A fitted model's guesses for known or invented materials (not simulated directly):

Rb2CdC4N8 (R-3) / ML-DFT-r2SCAN / electronic permittivity: 2.8
indium tungsten oxide In2WO6 (Fm-3m) / ML-r2SCAN+U+rVV10 and HSE06 / electronic permittivity: 5.0
Mg3InGa3S9 (R3) / ML-DFT-HSE06 / electronic permittivity: 4.6
BaCu2GeSeS3 (Cm) / ML-DFT-HSE06 / electronic permittivity: 6.0
K2VSbS5 (Pnma) / ML-DFT-r2SCAN / electronic permittivity by r2SCAN: 4.9
strontium ruthenium oxide Sr2RuO5 (I4mm) / ML-DFT-HSE06 / electronic permittivity: 3.6
Ca4Lu4HgPb4O15 (P-4m2) / ML-PBEsol+U / electronic permittivity: 5.6
CdClF5 (P-1) / ML-PBE0 / electronic permittivity: 2.2